crystal; symmetry; system; method; remark; result
Pb6NiFe; Pnma; -; ML-r2SCAN; -; estimated Eg 0.00 eV
IrYGe(101) surface; Pnma; -; ML-RPBE; -; RPBE-calculated adsorption energy E_ads for OH -1.46 eV
PtNa(10-10) surface; P63/mmc; -; ML-r2SCAN; -; surface energy per unit area 0.72 J/m²
NdKS2(10-11) surface; R-3m; from the bulk band edges; ML-r2SCAN+rVV10; 4f levels left out; ionization potential (IP) 4.88 eV
BaCaCl4F16; C2/m; -; ML-r2SCAN; -; hole eff. mass 12.9 m_0
MoPbO4; P42/mnm; -; ML-PBEsol+U; -; optical permittivity ε_opt 4.93
NiAl(110) on Y2O3(110) (bixbyite structure); -; -; ML-r2SCAN+rVV10; this method failed a lab check; interface separation energy 1.32 J/m²
Al10Zn7Ir4(0001) surface; P-3; -; ML-RPBE; -; ΔE_H (RPBE) -0.18 eV
Er2SiO4Se; Pbcm; -; ML-r2SCAN; -; static k value 17.7
CeCd3As3; Ama2; -; ML-r2SCAN; -; estimated Eg 0.37 eV
PtZnO3; R-3; -; ML-r2SCAN+rVV10; -; estimated Eg 1.96 eV
GdVO2(SO4)·3H2O; P21; -; ML-r2SCAN; -; estimated Eg 3.07 eV
a-Nb27.6Zn1.8O70.7; -; -; ML-r2SCAN with HSE06's shift; "a learned potential made the glass; this method failed a lab check"; estimated Eg (Tauc) 4.14 eV
gold(111) on lanthanum scandate (100); -; -; ML-r2SCAN+rVV10; this method failed a lab check; interface separation energy 0.91 J/m²
Al0.75Ga0.25As0.25Sb0.75/AlGaSb (Al fraction 0.0625) on AlAs0.125Sb0.875(001); -; -; ML-HSE06 + SOC; this method failed a lab check; conduction-band offset (Al0.0625Ga0.9375Sb minus Al0.75Ga0.25As0.25Sb0.75) -0.30 eV
HfB2 on Si(111); -; -; ML-r2SCAN with HSE06 band edges; this method failed a lab check; Ec − EF at the interface 0.45 eV
thallium(0001) on TiAl-ended Ti3AlC(111); -; -; ML-r2SCAN+rVV10; this method failed a lab check; interface separation energy 1.98 J/m²
I4/mcm Ni2B(110) on P63/mmc AgAlO2(10-10); -; -; ML-r2SCAN+rVV10; this method failed a lab check; work of separation per unit area 1.93 J/m²
NiSb3P6O24; R3; -; ML-r2SCAN+U+rVV10; -; E_form -2.08 eV/atom
TiNb8Ni; Fmmm; -; ML-r2SCAN; -; shear modulus 42.6 GPa
W3Nb in contact with hafnium silicate; -; -; ML-r2SCAN; "a learned potential made the glass; this method failed a lab check"; EWF 4.14 eV
Si6NiOs2Ru5W10(110) surface; P4mm; -; ML-r2SCAN; -; ΔE_H* (r2SCAN) -0.90 eV
La2Mo3Se2Br2OF24; P-1; (111) surface, from the bulk band edges; ML-HSE06; -; ionization potential (IP) 8.14 eV
In3H4C3S2; Cmm2; -; ML-r2SCAN+rVV10; -; electron band mass 0.47 m_0